Surrogate-model predictions for known or invented materials (not simulated directly):

| crystal | space group | theory | unscreened plasma frequency [eV] |
|---|---|---|---|
| CoCuNi2Bi2S3 | C222 | ML-r²SCAN+rVV10 | 1.8 |
| TiMoSi<sub>4</sub> | Cccm | ML-r²SCAN+rVV10 | 2.8 |